Estimates only: a machine-learned model predicted what each named method would give, and no value below is a calculation or measurement. Some random noise has been added.

The surrogate r2SCAN+rVV10 result for the work of adhesion (energy per area to part the interface into relaxed surfaces, leaving the impurity where the energy is lower) of the Os(0001)/rutile-type GeO2(110) boundary decorated with 8.4e14 atoms/cm² of Cl (remark: this method failed a lab check: a work of adhesion's change between two substrates) is 0.48 J/m².
Within the surrogate HSE06 approximation, the total association energy (energy released when the vacancy and all dopants come together, all species neutral) for a dopant-vacancy complex of composition Mg3V in Ge takes the value 3.5 eV.
Note on the vanadium interstitial and substitutional O on the As site in adjacent positions in the InGaAs2 (P-4m2) lattice: pair stabilization energy (energy saved by combining two neutral defects into a neutral complex) with surrogate HSE06 is about 1.6 eV.
As for the Ag(111)/W-ended tungsten carbide-type WC(0001) stack with Cl at 5.9 atoms per nm² between the layers (remark: this method has passed no lab check, and failed one on pairs that react), the work of separation after relaxation with surrogate r2SCAN+rVV10 comes out at 0.5 J/m².
The surrogate HSE06 number for the pair dissociation energy (energy needed to split the neutral pair into isolated neutral defects) of Sc2O3 containing the Hf_i defect and Te at a site normally held by O as nearest neighbours is about 0.9 eV.
The entry for substitutional Re on the Ge site and O at a site normally held by Ge side by side in germanium records the surrogate HSE06 pair binding energy (energy of the isolated neutral defects minus that of the neutral pair) as 2.1 eV.
The short answer is that the surrogate HSE06 pair binding energy for the nearest-neighbour pair of an extra Pd atom between lattice sites and substitutional Sr on the Ca site in CaF2 (remark: all defects neutral) is 1.4 eV.
Note that the surrogate HSE06 neutral-state binding energy for the 1NN complex of a single Zr interstitial with one H atom in place of a host O atom in orthorhombic Si2N2O is 2.0 eV.
